silver tetrathiophosphate (Pmn21), Pm replacing Ag by ML-r2SCAN with HSE06 band edges (remark: further charges may be stable; 4f levels left out) -> (+1/0) CTL above the VBM 1.44 eV